These calculated values have been blurred a little, so none is exact

| formula | symmetry | case | method | result |
|---|---|---|---|---|
| diamond cubic Si | Fd-3m | nearest-neighbor pair of interstitial C and substitutional As on the Si sublattice | approximate HSE06 | binding energy (positive if they attract) (Fermi level at the valence band's top) -0.42 eV |
| bixbyite Sc2O3 | - | substitutional N on the O sublattice paired with a V_Sc vacancy | approximate HSE06 | complex binding energy for total charge +1 4.99 eV |